Neural-network predictions for known or invented materials

ML-r2SCAN+U run on Ni3MnSn2O8 (P-3m1) finished: compression modulus = 152 GPa
ML-r2SCAN+rVV10 run on K3P2 (C2/c) finished: shear modulus of elasticity = 12 GPa
an ML model of a dielectric-dependent hybrid with spin–orbit coupling run on KTaO3/PbZr0.75Sn0.25O3 on BaSn0.5Ti0.5O3(001) (remark: this method failed a lab check) finished: valence band offset E_v(first layer) − E_v(second layer) = -0.8 eV
ML-r2SCAN with HSE06 band edges run on YNi3/silicon(111) metal-semiconductor junction (remark: this method failed a lab check) finished: n-type SBH = 0.4 eV
ML-r2SCAN+U run on CoNb2(P2O7)3 (P21/c) finished: compression modulus = 52 GPa
ML-DFT (r2SCAN) run on Cu2Be2GeO5 (Cc), neutral O vacancy, O-rich finished: E_form = 3.6 eV
ML-DFT (r2SCAN) run on C2O2Te(0 0 1) surface (I4/mmm), from the bulk band edges finished: E_vac − E_VBM = 5.5 eV
ML-DFT (r2SCAN) run on LaPdZn2Ga (C2/m) finished: predicted bandgap = 0.0 eV
ML-DFT (r2SCAN) run on BaMoO4(2 1 0) surface (Pnma) finished: E_vac − E_VBM = 7.6 eV
ML-hybrid DFT (HSE06) run on amorphous Ge23Sb18Se59 (remark: a learned potential made the glass) finished: predicted electronic band gap ignoring tail states = 2.0 eV
ML-PBEsol+U run on TlBa2PuO6 (C2/m) finished: static k value = 24
ML-r2SCAN+rVV10 run on CsNaPSe5(1 0 1) surface (P21212) finished: E_vac − E_VBM = 4.6 eV
ML-r2SCAN+rVV10 run on Zn2BeO4 (P4122) finished: conduction-band effective mass = 1.0 m_0
ML-DFT (r2SCAN) run on Hf (P63/mmc), dilute Y solute finished: dissolution energy from the elemental solute = 0.6 eV
an ML model of a learned potential run on amorphous Ge7Si6Te87 finished: density (d) = 5.4 g cm⁻³
ML-hybrid DFT (HSE06) run on CsSi27Sb3(1 3 0) surface (Cmmm), from the bulk band edges finished: E_vac − E_VBM = 4.6 eV
ML-r2SCAN+U run on Ba2CoWO6 (Fm-3m) (remark: without LO-TO splitting) finished: maximum zone-center phonon frequency (no LO-TO splitting) = 807 cm-1
ML-hybrid DFT (HSE06) run on DyBi2Te4F (P4/mmm, #123), iron dopant on a dysprosium site (remark: further charges may be stable; 4f levels left out) finished: (0/−1) acceptor level above the valence band = 0.0 eV
ML-r2SCAN+rVV10 with HSE06 band edges run on ruthenium monosilicide (100)/calcium bromide (100) interface finished: valence band offset E_v(film) − E_v(substrate) = 2.7 eV
ML-r2SCAN+rVV10 with HSE06 band edges run on titanium carbide (100) on top of InSbS3(001) (remark: this method failed a lab check) finished: n-type SBH = 0.4 eV
ML-DFT (r2SCAN) run on AlGaAs2O8 (Pnc2) finished: optical dielectric constant = 3.8
ML-r2SCAN+rVV10 with HSE06 band edges run on ML phosphorene supported on niobium nitride (100) (remark: this method failed a lab check) finished: n-type SBH = 0.2 eV
ML-r2SCAN+rVV10 run on Na2RuBrI5 (Fmm2) finished: conduction-band effective mass = 3 m_0
ML-hybrid DFT (HSE06) run on Cu2MoO5 (C2/m) finished: static k value = 9
ML-r2SCAN+U run on LiMnSb3O10 (P1) (remark: without LO-TO splitting) finished: maximum zone-center phonon frequency (no LO-TO splitting) = 794 cm-1
ML-HSE06 on a learned potential's paths run on K2Ti6O13 (C2/m), diffusion of interstitial K, ion charge: 2, path: the easiest finished: diffusion energy barrier = 1.1 eV
ML-DFT (PBEsol) run on YPd2Al (I-4m2) finished: predicted bandgap = 0.0 eV
ML-hybrid DFT (HSE06) run on C14H24Cl12GeN8Nb6 (Fm-3m) finished: optical dielectric constant = 3.5
ML-r2SCAN+rVV10 with HSE06 band edges run on P63/mcm Sc5Si3(10-10) on Pnma CaZrO3(010), fit 2 (remark: this method failed a lab check) finished: n-type SBH = 1.0 eV
ML-DFT (r2SCAN) run on GaBaO3(1 1 -1) surface (C2/c) finished: surface energy = 0.7 J/m^2
ML-r2SCAN with HSE06 band edges run on AgPbB5O9 (P21/c), antisite Ag on the Pb sublattice (Ag_{Pb}) (remark: further charges may be stable) finished: (0/−1) acceptor level above the valence band = 1.9 eV
ML-DFT (r2SCAN) run on La2RhAgBi4(1 1 0) surface (P-4m2) finished: work function φ = 4.0 eV